Estimates for ideal, clean interfaces

We ran surrogate r²SCAN+rVV10 on hexagonal C (0001) on a tetragonal Th₂N₂Te (102) substrate (remark: this method failed a lab check: work of separation) and found that its work of separation is 0.4 J m-2.